Surrogate-model predictions

Compound & Space group & System & Functional & Remark & Result \\
\hline
diamond cubic Si & Fd-3m & Mn substituting for Si with an extra H atom between lattice sites as its nearest neighbour & ML-estimated HSE06 & shallow levels aren't counted & energy of the +1/0 transition above the valence band top 0.24 eV \\
zinc-blende ZnS & F-43m & vacancy left by a missing S atom immediately neighbouring an interstitial N atom & ML-HSE06 & - & binding energy for all-neutral constituents 2.04 eV \\
monoclinic HfO2 & P21/c & Ti_Hf-W_Hf complex & estimated HSE06 & - & binding energy of the pair in charge state -1 0.04 eV \\
3C-SiC & F-43m & O at a C site next to a Sc atom occupying a C site & ML-predicted HSE06 & shallow levels aren't counted & ε(+1/0) referenced to the valence band edge 2.11 eV \\
ZrSiO4 & I41/amd & interstitial As, q = +5, zircon-type & surrogate r2SCAN & - & long-range migration barrier 1.62 eV \\
wurtzite AlN & - & arsenic replacing a nitrogen atom next to a beryllium interstitial & estimated HSE06 & shallow levels aren't counted & CBM-referenced depth of ε(+4/+2) 5.49 eV \\
rutile TiO2 & - & one Ni atom in an interstitial position next to a single Mo atom replacing Ti & surrogate HSE06 & - & pair binding energy (Mo_Ti(+1) + Ni_i(+1) → Mo_Ti–Ni_i(+2)) 0.04 eV \\
zinc-blende GaP & F-43m & Be_Ga substitutional defect and Li on the Ga sublattice side by side & ML-predicted HSE06 & - & complex binding energy with E_F at mid-gap -0.7 eV \\
monoclinic ZrO2 & - & nearest-neighbor pair of Nb substituting for Zr and In substituting for Zr & ML-estimated HSE06 & shallow levels aren't counted & location of ε(0/-1) above the valence band edge 4.02 eV \\
fluorite CeO2 & - & As on Ce's site next to Ce on O's site & surrogate HSE06 & shallow levels aren't counted & +2/0 ionization level above the VBM 2.7 eV \\
GaSb-I & - & F substituting for Sb paired with Li replacing a Ga atom & surrogate HSE06 & - & binding energy evaluated at the conduction band's bottom 0.91 eV \\
wurtzite ZnO & - & Ga_Zn substitutional defect adjacent to the Re-on-Zn substitution & ML-predicted HSE06 & - & energy released by the reaction Ga_Zn(+1) + Re_Zn(+2) → Ga_Zn–Re_Zn(+3) -0.88 eV \\